Surrogate-model predictions

Im-3m Li(110) on a P213 FeSi(110) substrate was studied in ML-predicted r²SCAN+rVV10 (remark: this method failed a lab check: work of separation), where its ideal work of separation (W_sep) equals 2.39 J/m^2.
Pm-3n Nb3Au(110) on a Pm-3m PaIr3(110) substrate was studied in ML-predicted r²SCAN+rVV10, where its ideal work of separation (W_sep) equals 5.98 J/m^2.